indium(101) [I4/mmm]/YTeF(0001) [P6_3/mmc] junction; ML-r2SCAN+rVV10 (remark: this method failed a lab check); work of separation 0.6 J/m²
R-3c LaCuO3(01-12) on I4/mcm Mo5Ge3(100); ML-r2SCAN+rVV10 (remark: this method failed a lab check); work of separation 4.7 J/m²